a-Si0.8La0.2O1.38N0.35/4H-SiC; ML-r²SCAN with hybrid band edges (remark: a learned potential made the glass; this method failed a lab check); conduction band offset (Si0.8La0.2O1.38N0.35 minus 4H-SiC): 2.25 eV
Sr3In2Al2 (space group Immm); ML-r2SCAN meta-GGA; plasma energy: 2.85 eV